Machine-learning estimates, not calculations

surrogate r2SCAN+rVV10 gives PtCoO2(0001) grown on Pd3Sn(110) a work of separation of 4.14 J/m².

surrogate r2SCAN+rVV10 gives Au(111) on Ti-terminated Ti2AlC(0001) (211 MAX type) (remark: this method has passed no lab check, and failed one on pairs that react) a work of separation of 4.29 J/m².

surrogate r2SCAN+rVV10 predicts that ZrB12(110) grown on tetragonal HfO2(001) (remark: this method failed a lab check: work of separation) has a work of separation of 2.01 J/m².

surrogate r2SCAN+rVV10 predicts that MoB2(01-12) grown on Ti3AlN(100) has a work of separation of 3.91 J/m².

surrogate r2SCAN+rVV10 predicts that W5Si3(101) grown on TiSi2(001) (Fddd) has a work of separation of 3.81 J/m².

surrogate r2SCAN+rVV10 predicts that InI(111) grown on La2O2S(01-11) has a work of separation of 0.39 J/m².

surrogate r2SCAN+rVV10 predicts that IrO2(101) grown on MgB2(0001) has a work of separation of 3.89 J/m².

surrogate r2SCAN+rVV10 gives PrH2(110) grown on BiGaO3(001) (remark: this method failed a lab check: work of separation) a work of separation of 1.54 J/m².

surrogate r2SCAN+rVV10 predicts that FeNi(101) grown on In(001) has a work of separation of 2.28 J/m².

surrogate r2SCAN+rVV10 predicts that Cr3C(010) grown on Cd(0001) has a work of separation of 2.85 J/m².

surrogate r2SCAN+rVV10 predicts that CuPd(110) on S-ended Ti2SC(0001) (211 MAX structure) (remark: this method has passed no lab check, and failed one on pairs that react) has a work of separation of 1.92 J/m².

surrogate r2SCAN+rVV10 predicts that Pnma Ir2Si(100) on P4/mbm Hf3Ge2(110) has a work of separation of 5.23 J/m².

surrogate r2SCAN+rVV10 predicts that Co2FeAl(100) grown on LaRh(010) has a work of separation of 3.1 J/m².

surrogate r2SCAN+rVV10 predicts that Immm Ti3B4(001) on Pa-3 ZnSe2(100) (remark: this method failed a lab check: work of separation) has a work of separation of 3.08 J/m².

surrogate r2SCAN+rVV10 gives Re(0001) on PtCoO2(11−20) (delafossite type) (remark: this method has passed no lab check, and failed one on pairs that react) a work of separation of 3.16 J/m².

surrogate r2SCAN+rVV10 gives Ag(111) grown on PbZrO3(011) (remark: this method failed a lab check: work of separation) a work of separation of 0.66 J/m².

surrogate r2SCAN+rVV10 predicts that HoMg(100) grown on ZnAl2O4(100) (remark: this method failed a lab check: work of separation) has a work of separation of 3.87 J/m².

surrogate r2SCAN+rVV10 gives In(101) grown on ZrTe3(001) a work of separation of 0.62 J/m².

surrogate r2SCAN+rVV10 gives TaMoN(001) grown on CuInO2(11-20) (remark: this method failed a lab check: work of separation) a work of separation of 1.85 J/m².

surrogate r2SCAN+rVV10 gives Pmmn TaNi3(010) on Cmcm Fe3Al2Si4(001) a work of separation of 5 J/m².

surrogate r2SCAN+rVV10 gives TiN(100) grown on SrSn(001) a work of separation of 0.86 J/m².

surrogate r2SCAN+rVV10 gives Pt(111) grown on WC(10-11) a work of separation of 4.84 J/m².

surrogate r2SCAN+rVV10 predicts that BP(110) grown on Bi2O2Se(112) has a work of separation of 0.62 J/m².

surrogate r2SCAN+rVV10 gives C2/m Ga2O3(100) on I-42d ZnSnP2(101) a work of separation of 0.57 J/m².